formula & symmetry & case & method & remark & result \\
\hline
RuSb$_2$ (110) contacted by MgCu$_2$ (110) & - & - & ML-r²SCAN+rVV10 with HSE06 band edges & this method failed a lab check & Schottky barrier height for electrons 0.0 eV \\
ordered Mg$_{0.25}$Hg$_{0.5}$Cd$_{0.25}$Te & I-42m & $\mathrm{La_{Hg}}$ & ML-HSE06 & further charges may be stable & donor level (0/+1) above E$_v$ 1.1 eV \\
Ca$_2$NbMoO$_6$ & P2$_1$/c & - & ML-r²SCAN+U & - & elastic shear modulus 87 GPa \\
Rb$_{11}$Tb$_2$O$_2$F$_{13}$ & C2/c & $\mathrm{V_{Rb}}$ & ML-r²SCAN with HSE06 band edges & further charges may be stable; 4f levels left out & acceptor level (-1/0) above E$_v$ 1.5 eV \\
TaMoPd & P-42m & - & ML-r2SCAN & - & estimated energy gap 0.0 eV \\
ZnBeTe$_2$ & P2$_1$ & $\mathrm{Zn_{Be}}$, at the allowed chemical potentials that minimize its formation energy & ML-r²SCAN with HSE06 band edges & further charges may be stable & defect formation energy at mid-gap 0.0 eV \\
Ba$_2$CdIrO$_6$ & Fm-3m & - & ML-r2SCAN & without LO-TO splitting & maximum zone-center phonon frequency (no LO-TO splitting) 758 cm⁻¹ \\
Zn on a-HfSiO$_4$ & - & - & ML-r2SCAN & a learned potential made the glass & unrelaxed work of separation 0.5 J m-2 \\
non-crystalline (HfO$_2$)$_{0.822}$(Al$_2$O$_3$)$_{0.081}$(ZrO$_2$)$_{0.097}$ & - & - & ML-r²SCAN+rVV10 & a learned potential made the glass & dens. 8.4 g/cc \\
SiO$_2$ (001) (α-cristobalite structure) with a Cu (111) overlayer & - & - & ML-r²SCAN+rVV10 & this method failed a lab check & W$_{sep}$ 1.6 J m-2 \\
amorphous Si42Ti34Te15Sr9 oxide & - & - & ML-r²SCAN+rVV10 & a learned potential made the glass & energy of formation ΔE$_f$ -2.8 eV atom⁻¹ \\
Tl$_3$Sc$_2$SbS$_6$ & C2/m & $\mathrm{Cl_{S}}$ & ML-HSE06 & further charges may be stable & donor level (0/+1) above E$_v$ 1.1 eV \\
NdAsO4 & P21/c & (010) surface, from the bulk band edges & ML-r2SCAN & 4f levels left out & ionization potential 7.8 eV \\
NiGe (111) (MnP type) with a CuZn (110) overlayer & - & - & ML-r²SCAN+rVV10 & this method failed a lab check & W$_{sep}$ 2.5 J m-2 \\
CuZn(110) on NaF(110) (rock salt structure) & - & - & ML-r²SCAN+rVV10 with HSE06 band edges & - & Schottky barrier height for electrons 3.4 eV \\
Zn$_2$B$_2$O$_5$ & P-1 & - & ML-r2SCAN & - & hole effective mass m$_h$* 3 m_0 \\